At the ML-r²SCAN level, actinium aluminum chromium sulfide (Ac$_{3}$AlCrS$_{7}$) in P6$_{3}$ shows an ab-plane hole mass of 19.1 m_e.
At the ML-r²SCAN level, Zn$_{4}$PSeSBr in I$\bar{4}$ shows an ab-plane hole mass of 0.76 m_e.
At the ML-r²SCAN level, Tl$_{3}$Y(BO$_{3}$)$_{4}$ in R32 shows an ab-plane hole mass of 2.52 m_e.
According to ML-r²SCAN, calcium tin oxide (CaSnO$_{3}$) in P4/mbm has an ab-plane hole mass of 2.43 m_e.
At the ML-r²SCAN level, barium holmium calcium oxide (Ba$_{5}$Ho$_{8}$Ca$_{4}$O$_{21}$) in I4/m shows an ab-plane hole mass of 4.6 m_e.
According to ML-r2SCAN+rVV10, Ca$_{4}$BiSbS in I4mm has an ab-plane hole mass of 0.74 m_e.
According to ML-r²SCAN, silver mercury fluoride (Ag$_{2}$HgF$_{6}$) in P$\bar{3}$m1 has an ab-plane hole mass of 5.5 m_e.
According to ML-r2SCAN+rVV10, gallium zirconium fluoride (Ga$_{2}$ZrF$_{6}$) in P$\bar{3}$m1 has an ab-plane hole mass of 0.56 m_e.